| formula | functional | remark | W_sep [J m-2] |
|---|---|---|---|
| I-42d CuAlSe2(110) on P41212 TeO2(100) | ML-r²SCAN+rVV10 | this method failed a lab check | 0.7 |
| hexagonal Sr(10-10) grown on rhombohedral YOF(0001) | ML-r²SCAN+rVV10 | this method failed a lab check | 0.3 |
| Pm-3m LuMg(110) on P63/mmc V2AlC(0001), fit 2 | ML-r²SCAN+rVV10 | this method failed a lab check | 3.3 |
| tetragonal CoPt(100) grown on orthorhombic GdScO3(100), lattice match 2 | ML-r²SCAN+rVV10 | this method failed a lab check | 1.9 |
| cubic BaMoO3(110) grown on hexagonal WC(11-20), lattice match 3 | ML-r²SCAN+rVV10 | this method failed a lab check | 2.8 |
| rhombohedral BaTiO3(11-20) grown on rhombohedral TiNb3O6(10-11) | ML-r²SCAN+rVV10 | this method failed a lab check | 1.6 |
| bct In(101) grown on cubic KBr(100) | ML-r²SCAN+rVV10 | this method failed a lab check | 0.3 |
| hexagonal Re(10-11) grown on tetragonal Si3Ge(210) [diamond structure (310)] | ML-r²SCAN+rVV10 | this method failed a lab check | 4.1 |